Estimates, from a fitted model

Each compound, then its ML-estimated characteristic Debye temperature [kelvin]
Li$_2$Sc$_2$Hg$_3$Se$_3$S$_4$, 198
Te4S2O11 (P-1), 251
Ga$_5$P$_3$Te$_3$, 270
YTaNi$_7$, 378
Re$_{0.93}$Mo$_{0.07}$, 393
Pd$_{0.98}$S$_{0.02}$, 268
Ir$_{0.96}$Pt$_{0.04}$Te$_2$, 204
AgWO$_3$, 320
Na$_{0.07}$Fe$_2$Zn$_{0.93}$As$_2$, 283
Al$_{0.9}$In$_{0.1}$N, 820
Ba0.8415Sr0.0085Ir4Ga12, 266
AlTlTe$_2$, 153
CrFeTe$_3$, 205
Ca$_{0.5}$La$_{0.5}$In$_3$, 196
Eu0.5Ca0.5HgPb, 145
Ca$_6$Si$_9$Ag$_2$Au$_{17}$, 212
Ba$_{0.53}$K$_{0.47}$SbO$_3$, 459
PtY$_2$, 205
HgCd$_3$O$_4$, 238
As$_{0.1}$P$_{0.9}$, 303
Li$_3$Tb$_2$Zn$_3$Sb$_3$P$_2$, 286
NdAs2Pd2, 259
YPt$_6$Si$_6$, 305
NdLi$_4$Cd, 222